Estimates for ideal, clean interfaces

## pyrochlore Bi2Ru2O7(100) on a scheelite-type CaZnF4(001) substrate
ML-estimated r2SCAN+rVV10 results
remark: this method failed a lab check: work of separation
interfacial work of separation: 0.76 J/m2

## Pm-3m RuAl(100) on Im-3m Na(100)
ML-estimated r2SCAN+rVV10 results
interfacial work of separation: 1.78 J/m2

## pyrite-type PdSb2(110) on a cubic RuTe2(110) substrate
ML-estimated r2SCAN+rVV10 results
remark: this method failed a lab check: work of separation
interfacial work of separation: 2.13 J/m2

## Pm-3m PrCd(100) on Pmmn RuB2(110)
ML-estimated r2SCAN+rVV10 results
interfacial work of separation: 3.25 J/m2

## Fm-3m Pd(100) on Fd-3m LuIr2(100)
ML-estimated r2SCAN+rVV10 results
interfacial work of separation: 4.36 J/m2

## cubic LaZn(100) on a cubic CsCl(110) substrate
ML-estimated r2SCAN+rVV10 results
remark: this method failed a lab check: work of separation
interfacial work of separation: 0.37 J/m2

## I4/mcm Nb5Ge3(110) on Fm-3m Rb2PbCl6(110)
ML-estimated r2SCAN+rVV10 results
remark: this method failed a lab check: work of separation
interfacial work of separation: 2.37 J/m2

## hexagonal NdGa2(0001) on a cubic Cs2TeBr6(111) substrate
ML-estimated r2SCAN+rVV10 results
remark: this method failed a lab check: work of separation
interfacial work of separation: 1.73 J/m2

## orthorhombic NiSi(001) on a rutile-type IrO2(100) substrate
ML-estimated r2SCAN+rVV10 results
interfacial work of separation: 3.54 J/m2

## Mo2C(101)–Ni(001) interface
ML-estimated r2SCAN+rVV10 results
remark: this method has passed no lab check, and failed one on pairs that react
interfacial work of separation: 4.26 J/m2

## tetragonal FeGa3(101) on an orthorhombic PtO2(010) substrate
ML-estimated r2SCAN+rVV10 results
interfacial work of separation: 4.02 J/m2

## orthorhombic FeAl6(100) on a cubic SnF3(110) substrate
ML-estimated r2SCAN+rVV10 results
remark: this method failed a lab check: work of separation
interfacial work of separation: 1.98 J/m2

## MgCu2-type ZrW2(100) on a C49 ZrSi2(001) substrate
ML-estimated r2SCAN+rVV10 results
interfacial work of separation: 4.09 J/m2

## orthorhombic NiGe(101) on an orthorhombic CaTiO3(100) substrate
ML-estimated r2SCAN+rVV10 results
remark: this method failed a lab check: work of separation
interfacial work of separation: 1.11 J/m2

## hexagonal ScTe(10-13) on a cubic CoGa(110) substrate
ML-estimated r2SCAN+rVV10 results
interfacial work of separation: 2.19 J/m2

## anti-ThCr2Si2-type La2BiO2(101) on an anosovite-type Ta3N5(001) substrate
ML-estimated r2SCAN+rVV10 results
remark: this method failed a lab check: work of separation
interfacial work of separation: 1.55 J/m2

## Fm-3m NiSi2(111) on Im-3m W(100)
ML-estimated r2SCAN+rVV10 results
interfacial work of separation: 4.85 J/m2

## hexagonal Cr2AlC(10-10) on a tetragonal Ba2Nb5O9(001) substrate
ML-estimated r2SCAN+rVV10 results
interfacial work of separation: 1.22 J/m2

## orthorhombic VB(111) on an orthorhombic Nb2C(100) substrate
ML-estimated r2SCAN+rVV10 results
interfacial work of separation: 3.8 J/m2

## cubic HfRu(110) on a monoclinic Co2Al9(001) substrate
ML-estimated r2SCAN+rVV10 results
interfacial work of separation: 3.99 J/m2

## β-DyH2(111) on an orthorhombic Fe3Al2Si4(010) substrate
ML-estimated r2SCAN+rVV10 results
interfacial work of separation: 2.11 J/m2

## tetragonal Hf3Te2(001) on a triclinic HfZrO4(001) [baddeleyite (001)] substrate
ML-estimated r2SCAN+rVV10 results
remark: this method failed a lab check: work of separation
interfacial work of separation: 0.62 J/m2

## hexagonal BaAg5(0001) on an AlB2-type ThNi2(10-11) substrate
ML-estimated r2SCAN+rVV10 results
interfacial work of separation: 2.08 J/m2

## anti-K2NiF4-type Ca4P2O(001) on a rhombohedral KLaS2(10-14) substrate
ML-estimated r2SCAN+rVV10 results
interfacial work of separation: 1.16 J/m2

## orthorhombic CuTe(001) on a face-centered cubic Pd(111) substrate
ML-estimated r2SCAN+rVV10 results
interfacial work of separation: 1.69 J/m2

## CrB-type NiB(111) on a tetragonal YSi2(001) substrate
ML-estimated r2SCAN+rVV10 results
interfacial work of separation: 2.23 J/m2

## cubic ScPt(111) on a tetragonal NbAs(101) substrate
ML-estimated r2SCAN+rVV10 results
interfacial work of separation: 2.62 J/m2

## hexagonal YSi2(11-20) on an orthorhombic Mo2C(101) substrate
ML-estimated r2SCAN+rVV10 results
interfacial work of separation: 3.42 J/m2

## P63/mmc VP(10-10) on Pm-3m LaSn3(110)
ML-estimated r2SCAN+rVV10 results
interfacial work of separation: 1.47 J/m2

## Fm-3m Na2Te(111) on I-42m Zr3GeO8(103)
ML-estimated r2SCAN+rVV10 results
interfacial work of separation: 0.92 J/m2

## orthorhombic PdGe(101) on an anticotunnite Cs2S(001) substrate
ML-estimated r2SCAN+rVV10 results
remark: this method failed a lab check: work of separation
interfacial work of separation: 0.74 J/m2

## orthorhombic ZrPtGe(100) on a cubic Mo3Ga(100) substrate
ML-estimated r2SCAN+rVV10 results
interfacial work of separation: 4.11 J/m2